Task: estimate the ML-r²SCAN+U result for CuCo3MnFe6GeO16 (space group #8).
Answer: shear modulus 62 GPa

Task: estimate the ML-HSE06 + spin-orbit coupling result for the interface of Hg0.375Mg0.625S with In0.75Ga0.25As0.5P0.5 on a (001) GaAs substrate (remark: this method failed a lab check).
Answer: hole barrier from the first layer into the second -1.41 eV

Q: What does ML-r²SCAN+rVV10 with HSE06 band edges give for Cl incorporated on the S sublattice (Cl_S) in silver iron sulfide (AgFe3S5) (space group #4) (at the chemical potential limit most favorable to the defect) (remark: further charges may be stable)?
A: The formation energy with Fermi level in mid gap is 0.74 eV.

Q: What does ML-r2SCAN give for aluminum niobium oxide (Al3NbO6) (space group #194)?
A: The hole mass is 1.47 m_e.

Q: What does ML-r2SCAN give for a (310)-oriented surface of yttrium scandium aluminum sulfide (Y10Sc2Al2S9) (space group #87)?
A: The work function is 2.87 eV.

Q: What does ML-r²SCAN+rVV10 give for Te-Sb-B-S glass (28 at.% Sb, 10 at.% B and 7 at.% S, balance Te) (remark: a learned potential made the glass)?
A: The density is 5.38 g/cm³.

Task: estimate the ML-HSE06 result for strontium pyroniobate (Sr2Nb2O7) (space group #7).
Answer: estimated band gap 4.13 eV

Q: What does ML-r²SCAN+rVV10 give for GaS monolayer contacted by Ag(111)?
A: The unrelaxed work of separation is 0.44 J/m².

Task: estimate the ML-r²SCAN+rVV10 result for YHfSi (space group P4/nmm).
Answer: formation energy -0.69 eV per atom

Q: What does ML-r2SCAN give for Au6BiN2P3 (space group #12)?
A: The plasma frequency is 3.53 eV.

Q: What does ML-r2SCAN give for Si-Ti-O glass (cation ratio Si:Ti = 67:33) (remark: a learned potential made the glass)?
A: The formation energy is -2.94 eV/atom.

Task: estimate the ML-r2SCAN result for magnesium manganese selenide (Mg4MnSe5) (space group #67).
Answer: formation energy -1.37 eV per atom

Q: What does ML-PBEsol give for the (10-14) surface of Sc3O (space group R-3c)?
A: The work function is 3.22 eV.

Q: What does ML-r²SCAN with HSE06 band edges give for a Ga self-interstitial (Ga_i) in gallium arsenide (GaAs) (space group #216) (at the chemical potential limit most favorable to the defect) (remark: further charges may be stable)?
A: The formation energy with Fermi level in mid gap is 2.70 eV.

Task: estimate the ML-r2SCAN result for hafnium tin oxide (HfSnO4) (space group #35) (remark: without LO-TO splitting).
Answer: highest zone-center phonon frequency 771 cm⁻¹

Task: estimate the ML-HSEsol result for Ga2P2La6 (space group #36) (remark: without LO-TO splitting).
Answer: highest zone-center phonon frequency 228 cm⁻¹

Q: What does ML-HSE06 give for Sr4Sn3VO12 (space group Fmmm)?
A: The estimated band gap is 2.88 eV.

Task: estimate the ML-r²SCAN+rVV10 result for aluminum lanthanum hafnium oxide glass (La/(Al+La+Hf) = 0.38, Hf/(Al+La+Hf) = 0.17) (remark: a learned potential made the glass).
Answer: Young's modulus 105 GPa

Q: What does ML-r²SCAN with HSE06's shift give for Te-Sb-Ag-Ge glass (28 at.% Sb, 17 at.% Ag and 7 at.% Ge, balance Te) (remark: a learned potential made the glass; this method failed a lab check)?
A: The estimated Tauc gap is 0.49 eV.

Q: What does ML-r²SCAN+rVV10 give for a (111)-oriented surface of yttrium antimonide (YSb) (space group #225)?
A: The work function is 2.29 eV.

Q: What does ML-BEEF-vdW, on RPBE's structures give for a (12-30)-oriented surface of radium gallium nitride (Ra3GaN3) (space group #176)?
A: The adsorption energy of H by BEEF-vdW is -0.62 eV.

Task: estimate the ML-HSE06 result for Dy2C2SO (space group C2/m) (remark: 4f levels left out).
Answer: estimated band gap 3.18 eV

Task: estimate the ML-r²SCAN+U and HSE06 result for Al2MoO(BO3)2 (space group #155).
Answer: electronic permittivity 2.83

Task: estimate the ML-r2SCAN result for Cu5Au3Zn3 intermetallic (space group #12).
Answer: formation energy -0.11 eV per atom